Approximate values from a learned model for known or invented materials.

| Crystal | Space group | Functional | Remark | Result |
|---|---|---|---|---|
| Rb₃MoF₇ | Cm | ML-r2SCAN+U and HSE06 | - | low-frequency dielectric constant 6.24 |
| TiTaBi₂(111) surface | Cmce | ML-r2SCAN+rVV10 | - | WF 4.18 eV |
| SrSb₄O₈ | P-1 | ML-DFT-r2SCAN | - | r2SCAN electronic dielectric constant 4.48 |
| a-B₀.₅₂P₀.₄₈O₁.₂₂₈N₀.₅₀₁ | - | ML-r2SCAN+rVV10 | a learned potential made the glass | mass density 2.35 g/cm³ |